Machine-learning estimates, not calculations

4H-carborundum, vanadium on the C site complexed with Bi on the Si site by ML-predicted HSE06 hybrid DFT -> binding energy (positive if they attract) (Bi_Si(+1) + vanadium_C(0) → Bi_Si–vanadium_C(+1)) 0.76 eV
baddeleyite (zirconium(IV) oxide), Zn–N complex (Zn_Zr–N_O) by surrogate HSE06 hybrid DFT -> binding energy (positive if they attract) (N_O(+4) + Zn_Zr(-2) → N_O–Zn_Zr(+2)) 3.29 eV
diamond-cubic Ge (Fd-3m), N on Ge's site next to Zn on Ge's site by surrogate HSE06 hybrid DFT -> binding energy (positive if they attract) (N_Ge(+1) + Zn_Ge(-2) → N_Ge–Zn_Ge(-1)) 1.41 eV
zinc-blende aluminium arsenide (F-43m, cubic), Lu–Ga complex (Lu_Al–Ga_Al) by ML-predicted HSE06 hybrid DFT -> binding energy (positive if they attract) (Ga_Al(0) + Lu_Al(0) → Ga_Al–Lu_Al(0)) 0.02 eV
beta-trisilicon tetranitride (P6_3/m, hexagonal), K–Be complex (K_i–Be_Si) by surrogate HSE06 hybrid DFT -> binding energy (positive if they attract) (Be_Si(-2) + K_i(+1) → Be_Si–K_i(-1)) 1.95 eV
rutile germanium(IV) oxide (P4_2/mnm, tetragonal), Mn–Zn complex (Mn_i–Zn_Ge) by ML-estimated HSE06 hybrid DFT -> binding energy (positive if they attract) (Zn_Ge(-1) + Mn_i(+2) → Zn_Ge–Mn_i(+1)) 3.3 eV
tetragonal tin(II) oxide, vacancy–Mo complex (Vac_O–Mo_Sn) by ML-estimated HSE06 hybrid DFT -> binding energy (positive if they attract) (Mo_Sn(0) + v_O(0) → Mo_Sn–v_O(0)) 0.28 eV
alpha-aluminum(III) oxide, Mg–Be complex (Mg_Al–Be_Al) by estimated HSE06 hybrid DFT -> binding energy (positive if they attract) (Be_Al(+1) + Mg_Al(0) → Be_Al–Mg_Al(+1)) 0.75 eV
zinc-blende ZnSe, Cr–Sc complex (Cr_i–Sc_Zn) by ML-HSE06 hybrid DFT -> binding energy (positive if they attract) (Sc_Zn(+1) + Cr_i(+2) → Sc_Zn–Cr_i(+3)) -0.68 eV
anatase titanium(IV) oxide (I4_1/amd, tetragonal), Na–In complex (Na_i–In_Ti) by ML-HSE06 hybrid DFT -> binding energy (positive if they attract) (Fermi level at mid-gap) 0.15 eV
wurtzite gallium mononitride (P6_3mc, hexagonal), vacancy–As complex (Vac_Ga–As_Ga) by ML-HSE06 hybrid DFT -> binding energy (positive if they attract) (As_Ga(+2) + v_Ga(-3) → As_Ga–v_Ga(-1)) 3.08 eV
ZB indium monophosphide, vacancy–Ti complex (Vac_P–Ti_In) by ML-estimated HSE06 hybrid DFT -> binding energy (positive if they attract) (between neutral defects) 0.67 eV
disilicon dinitride oxide (Cmc2_1, orthorhombic), Mg–Ag complex (Mg_Si–Ag_Si) by ML-estimated HSE06 hybrid DFT -> binding energy (positive if they attract) (Ag_Si(-2) + Mg_Si(-2) → Ag_Si–Mg_Si(-4)) -1.56 eV
elemental silicon-I, Li–Fe complex (Li_i–Fe_i) by ML-HSE06 hybrid DFT -> binding energy (positive if they attract) (between neutral defects) 0.17 eV
monoclinic gallium sesquioxide, Co–N complex (Co_i–N_O) by estimated HSE06 hybrid DFT -> binding energy (positive if they attract) (N_O(-1) + Co_i(+2) → N_O–Co_i(+1)) 1.33 eV
CuAu-I ordered InGaAs2 (P-4m2, tetragonal), Zr–Mg complex (Zr_In–Mg_Ga), ordered alloy structure by ML-estimated HSE06 hybrid DFT -> binding energy (positive if they attract) (Mg_Ga(-1) + Zr_In(+1) → Mg_Ga–Zr_In(0)) 0.28 eV